- Ba2Ag2Mn2S5 (space group C2/m): ML-DFT (r2SCAN) electron Fröhlich coupling constant 1.77
- MgBeTe2 (space group P3m1, No. 156): ML-r²SCAN+rVV10 and r²SCAN electron Fröhlich coupling constant 0.52
- selenium(VI) oxide (SeO3) (space group P2_1/c, No. 14): ML-DFT (r2SCAN) electron Fröhlich coupling constant 2.14
- La4N2Te2S (space group C2/m, No. 12): ML-r²SCAN+rVV10 and r²SCAN electron Fröhlich coupling constant 1.53
- Li2Mo3Se4 (space group P1, No. 1): ML-DFT (r2SCAN) electron Fröhlich coupling constant 0.76
- Sn(TeO3)2 (space group Pa-3, No. 205): ML-DFT (r2SCAN) electron Fröhlich coupling constant 2.08
- Sr4Mg3H14 (space group P-62m): ML-DFT (r2SCAN) electron Fröhlich coupling constant 2.22
- BaSnGeO5 (space group C2/c, No. 15): ML-DFT (r2SCAN) electron Fröhlich coupling constant 1.88